Estimates, from a fitted model

# ML-estimated band gap [eV]
Tl0.4Cs1.6TeI6 is 1.46
CsMgSe3Sm (Cmcm) is 2.74
Te1.94OsSe0.06 is 0.36
Li2GdCu3Te4 is 0.90
CsO4 is 2.14
Mo2Ca3K3As4P3 is 1.00
PbLi4Si2S7 is 2.70
CsMg0.21W1.79O6 (Fd-3m) is 3.42
CuGa2S4 is 1.56
Tl4Te7Sn is 0.44
Cs2NaInBr6 is 3.53
KYGeSe0.4S3.6 is 2.89
CrGdS3 is 1.08
Ca3Cu2I2O4 is 1.89
TlCl0.8Br0.2 is 3.07
TaMg2SmO6 is 4.65